{"compound": "SrZn2P2(0001) [P-3m1]/LaOBr(001) [P4/nmm] heterointerface", "method": "ML-r2SCAN+rVV10 with HSE06 band edges", "VBO (SrZn2P2 − LaOBr) [eV]": 3.38}
{"compound": "a-Zr0.57Ti0.28Si0.08Nb0.07O2.035", "method": "ML-r2SCAN+rVV10", "remark": "a learned potential made the glass", "formation energy E_f [eV atom⁻¹]": -3.45}
{"compound": "Ag(111) on NaCl(110) (rock salt structure)", "method": "ML-r2SCAN+rVV10 with HSE06 band edges", "n-type Schottky barrier height [eV]": 2.84}
{"compound": "LaCo2Ge2", "space_group": "I4/mmm", "method": "ML-DFT-r2SCAN", "modulus of rigidity (G) [GPa]": 64}